amorphous Mg69Ca16Al15 oxynitride with 15% N
functional: ML-r²SCAN+rVV10
remark: a learned potential made the glass
density: 2.90 g/cm3

CaCu2S2 (P-3m1), Br-on-S substitution, growth conditions giving the lowest defect formation energy
functional: ML-r²SCAN with HSE06 band edges
remark: further charges may be stable
defect formation enthalpy with the Fermi energy at midgap: 1.72 eV

monolayer ZrSe3/Ti2CCl2
functional: ML-r²SCAN+rVV10 with HSE06 band edges
remark: this method failed a lab check
n-type barrier height: 0.41 eV

VN on AlN(10-10)
functional: ML-r2SCAN
specific interface energy γi: 1.88 J m⁻²